At the ML-r²SCAN level, a film of YGa on SiGe (110) shows an interface energy of -0.12 J/m².

According to ML-r²SCAN, a film of Sc3Si5 on diamond (111) has an interface energy of 2.68 J/m².

According to ML-r²SCAN, a film of ScCu2Ga on CdTe (001) has an interface energy of -0.12 J/m².

According to ML-r²SCAN, a film of WGe2 on ZnSe (001) has an interface energy of 1.43 J/m².

According to ML-r²SCAN, TaPt2 on AlGaN2(000-1) has an interface energy of 2.15 J/m².

According to ML-r²SCAN, a film of TaGe2 on CdSe (000-1) has an interface energy of 1.11 J/m².

According to ML-r²SCAN, a film of YGa6 on 3C-SiC (110) has an interface energy of 1.67 J/m².

According to ML-r²SCAN, NbPt2 on diamond(110) has an interface energy of 4.42 J/m².

According to ML-r²SCAN, MnSb on O-terminated diamond(111) has an interface energy of -2.73 J/m².

At the ML-r²SCAN level, a film of RuB2 on GaN (10-10) shows an interface energy of 1.85 J/m².

According to ML-r²SCAN, HfRu on GaP(001) has an interface energy of 0.99 J/m².

At the ML-r²SCAN level, a film of TiSi2 on InP (110) shows an interface energy of 1.05 J/m².